# Estimates from a network trained on simulations for real and hypothetical materials (not calculations)

When the crystalline Al₃Os–a-Al₂O₃ interface is calculated with ML-DFT (r2SCAN) (remark: a learned potential made the glass), the ideal work of separation with unrelaxed surfaces is 2.1 J/m².

When the Al₃W–a-ZrO₂ interface is calculated with ML-DFT (r2SCAN) (remark: a learned potential made the glass), the ideal work of separation with unrelaxed surfaces is 2.0 J/m².

When the crystalline MoZrC₂–a-ZrO₂ interface, interfacial oxygen 7 nm⁻² is calculated with ML-DFT (r2SCAN) (remark: a learned potential made the glass), the ideal work of separation with unrelaxed surfaces is 3.1 J/m².

We ran ML-DFT (r2SCAN) on the Al₃Si–a-ZrO₂ interface, interfacial oxygen 2 nm⁻² (remark: a learned potential made the glass) and found that its ideal work of separation with unrelaxed surfaces is 2.9 J/m².

When the Ba₃Hf–a-SiO₂ interface is calculated with ML-DFT (r2SCAN) (remark: a learned potential made the glass), the ideal work of separation with unrelaxed surfaces is 3.0 J/m².

When the Re₃Nb–a-Al₂O₃ interface is calculated with ML-DFT (r2SCAN) (remark: a learned potential made the glass), the ideal work of separation with unrelaxed surfaces is 2.6 J/m².

When the crystalline HfWC₂–a-HfSiO₄ interface, interfacial oxygen 2 nm⁻² is calculated with ML-DFT (r2SCAN) (remark: a learned potential made the glass), the ideal work of separation with unrelaxed surfaces is 2.4 J/m².

When the Re₃La–a-SiO₂ interface is calculated with ML-DFT (r2SCAN) (remark: a learned potential made the glass), the ideal work of separation with unrelaxed surfaces is 2.0 J/m².